Estimates for ideal, clean interfaces

Au(111) on a Sr-terminated SrZrO3(010) substrate / ML-estimated r2SCAN+rVV10 (remark: this method failed a lab check: a work of adhesion's change between two substrates) / separation work: 0.86 J/m^2
cubic Fe(110) grown on tetragonal NbRu(111) / ML-estimated r2SCAN+rVV10 / ideal work of separation (W_sep): 4.51 J/m^2
hexagonal Nb2GaC(10-10) grown on zircon-type YVO4(100) / ML-estimated r2SCAN+rVV10 (remark: this method failed a lab check: work of separation) / ideal work of separation (W_sep): 0.79 J/m^2
R-3m Ti8C5(01-15) on P63/mmc WB2(0001) / ML-estimated r2SCAN+rVV10 / ideal work of separation (W_sep): 4.4 J/m^2